Calculated results with some random noise added

Calculations on H(i)-O(i) in HfZrO4 in Pc, No. 7 (ordered mixed crystal) with approximate DFT-HSE06 yield a pair binding energy (energy cost of separating the pair) for H(i)^• + O(i)^× -> (H(i)-O(i))^• of 0.1 eV.
Calculations on Al on Hf's site next to Sr on Hf's site in HfO2 in Pca21 with approximate DFT-HSE06 (remark: the host may rearrange around Al_Hf–Sr_Hf(-1)) yield an ε(1-/3-) − Ev of 1.47 eV.
With approximate DFT-HSE06, we obtain for C(O)-Hf(In) in bixbyite In2O3 in Ia-3, No. 206 a pair binding energy (energy cost of separating the pair) for neutral defects of 0.25 eV.
With approximate DFT-HSE06, we obtain for In on Ge's site next to S on Ge's site in diamond-cubic Ge in Fd-3m a pair binding energy (energy cost of separating the pair) for neutral defects of 1.16 eV.